Estimates for ideal, clean interfaces

surrogate r2SCAN+rVV10 gives InTe (100) [Fm-3m] covered by ZrNi<sub>3</sub> (10-10) [P6<sub>3</sub>/mmc] an ideal work of separation (W<sub>sep</sub>) of 2.15 J/m^2.
surrogate r2SCAN+rVV10 predicts that LaOF (100) [P4/nmm] covered by Ti<sub>3</sub>InN (100) [Pm-3m] (remark: this method failed a lab check: work of separation) has an ideal work of separation (W<sub>sep</sub>) of 1.27 J/m^2.
surrogate r2SCAN+rVV10 predicts that P-62m Pt2Ge(10-11) on Im-3m Ta(110) has an ideal work of separation (W<sub>sep</sub>) of 4.88 J/m^2.
surrogate r2SCAN+rVV10 predicts that Hf<sub>5</sub>Te<sub>4</sub> (110) [I4/m] covered by Nb<sub>3</sub>Pt (110) [Pm-3n] has an ideal work of separation (W<sub>sep</sub>) of 2.35 J/m^2.
surrogate r2SCAN+rVV10 gives NbN (10-10) [P-6m2] covered by K (100) [Im-3m] an ideal work of separation (W<sub>sep</sub>) of 1.2 J/m^2.
surrogate r2SCAN+rVV10 predicts that Zn (0001) bonded to tugarinovite-structured WO<sub>2</sub> (100) (remark: this method has passed no lab check, and failed one on pairs that react) has a separation work of 0.79 J/m^2.
surrogate r2SCAN+rVV10 predicts that Pm-3m ErMg(110) on P42/mnm MoO2(001) has an ideal work of separation (W<sub>sep</sub>) of 3.46 J/m^2.
surrogate r2SCAN+rVV10 predicts that Pd (100) [Fm-3m] covered by Re (10-10) [P6<sub>3</sub>/mmc] has an ideal work of separation (W<sub>sep</sub>) of 5.06 J/m^2.
surrogate r2SCAN+rVV10 predicts that BaSnO<sub>3</sub> (100) [Pm-3m] covered by CdTe (100) [F-43m] has an ideal work of separation (W<sub>sep</sub>) of 0.88 J/m^2.
surrogate r2SCAN+rVV10 gives Pm-3m FeCo(110) on Fm-3m VN(100) an ideal work of separation (W<sub>sep</sub>) of 3.12 J/m^2.
surrogate r2SCAN+rVV10 predicts that MoB<sub>2</sub> (10-14) [R-3m] covered by TmTl (111) [Pm-3m] has an ideal work of separation (W<sub>sep</sub>) of 2.57 J/m^2.
surrogate r2SCAN+rVV10 predicts that I4/mmm In(110) on I4/mmm OsAl2(001) (remark: this method failed a lab check: work of separation) has an ideal work of separation (W<sub>sep</sub>) of 1.59 J/m^2.
surrogate r2SCAN+rVV10 gives Ni<sub>2</sub>B (101) [I4/mcm] covered by AuSn<sub>4</sub> (010) [Ccce] an ideal work of separation (W<sub>sep</sub>) of 2.6 J/m^2.
surrogate r2SCAN+rVV10 predicts that LaSn<sub>3</sub> (100) [Pm-3m] covered by TbTe (100) [Fm-3m] has an ideal work of separation (W<sub>sep</sub>) of 0.94 J/m^2.
surrogate r2SCAN+rVV10 gives Ti<sub>5</sub>Te<sub>4</sub> (110) [I4/m] covered by Ta<sub>2</sub>C (10-10) [P-3m1] an ideal work of separation (W<sub>sep</sub>) of 2.14 J/m^2.
surrogate r2SCAN+rVV10 gives P-3m1 ZrTe2(0001) on R-3m RbHoO2(10-14) (remark: this method failed a lab check: work of separation) an ideal work of separation (W<sub>sep</sub>) of 0.39 J/m^2.
surrogate r2SCAN+rVV10 gives Fm-3m Cu(111) on Fm-3m MgSe(100) (remark: this method failed a lab check: work of separation) an ideal work of separation (W<sub>sep</sub>) of 1.01 J/m^2.
surrogate r2SCAN+rVV10 predicts that GaAs (100) [F-43m] covered by Ta<sub>2</sub>B (001) [I4/mcm] (remark: this method failed a lab check: work of separation) has an ideal work of separation (W<sub>sep</sub>) of 3.31 J/m^2.
surrogate r2SCAN+rVV10 predicts that Sr<sub>2</sub>PdO<sub>3</sub> (101) [Immm] covered by Au (111) [Fm-3m] (remark: this method failed a lab check: work of separation) has an ideal work of separation (W<sub>sep</sub>) of 0.98 J/m^2.
surrogate r2SCAN+rVV10 predicts that SrGa<sub>2</sub>Te<sub>4</sub> (110) [Cccm] covered by BaF<sub>2</sub> (111) [Fm-3m] has an ideal work of separation (W<sub>sep</sub>) of 0.4 J/m^2.
surrogate r2SCAN+rVV10 predicts that I41/amd YSi2(001) on Cmcm ScGe(001) has an ideal work of separation (W<sub>sep</sub>) of 1.8 J/m^2.
surrogate r2SCAN+rVV10 predicts that K<sub>3</sub>Bi (0001) [P6<sub>3</sub>/mmc] covered by GaP (110) [F-43m] has an ideal work of separation (W<sub>sep</sub>) of 0.62 J/m^2.
surrogate r2SCAN+rVV10 gives Y<sub>2</sub>C (10-14) [R-3m] covered by TiAl<sub>3</sub> (112) [I4/mmm] an ideal work of separation (W<sub>sep</sub>) of 2.2 J/m^2.
surrogate r2SCAN+rVV10 gives KAlF<sub>4</sub> (102) [P4/mbm] covered by SnO<sub>2</sub> (101) [P4<sub>2</sub>/mnm] an ideal work of separation (W<sub>sep</sub>) of 0.91 J/m^2.
surrogate r2SCAN+rVV10 predicts that MoC (11-20) [P-6m2] covered by Zr<sub>3</sub>Te (100) [I-4] has an ideal work of separation (W<sub>sep</sub>) of 4.11 J/m^2.
surrogate r2SCAN+rVV10 predicts that BaCO<sub>3</sub> (100) [Pnma] covered by HgF<sub>2</sub> (111) [Fm-3m] has an ideal work of separation (W<sub>sep</sub>) of 0.83 J/m^2.
surrogate r2SCAN+rVV10 predicts that P42/mnm MgH2(100) on P2/c Lu2WO6(001) has an ideal work of separation (W<sub>sep</sub>) of 1.73 J/m^2.
surrogate r2SCAN+rVV10 predicts that P6/mmm ThIr5(0001) on P6/mmm YCu5(11-21) has an ideal work of separation (W<sub>sep</sub>) of 4.46 J/m^2.
surrogate r2SCAN+rVV10 gives Sr<sub>2</sub>Si (100) [Pnma] covered by Si<sub>2</sub>N<sub>2</sub>O (110) [Cmc2<sub>1</sub>] an ideal work of separation (W<sub>sep</sub>) of 2.63 J/m^2.
surrogate r2SCAN+rVV10 gives CaGeN<sub>2</sub> (001) [I-42d] covered by SrN<sub>2</sub>O<sub>6</sub> (100) [Pa-3] an ideal work of separation (W<sub>sep</sub>) of 1.13 J/m^2.
surrogate r2SCAN+rVV10 predicts that Mo<sub>3</sub>B<sub>2</sub> (100) [P4/mbm] covered by VRh<sub>3</sub> (110) [Pm-3m] has an ideal work of separation (W<sub>sep</sub>) of 5.55 J/m^2.
surrogate r2SCAN+rVV10 predicts that CsS (011) [Immm] covered by CsO (011) [Immm] has an ideal work of separation (W<sub>sep</sub>) of 0.23 J/m^2.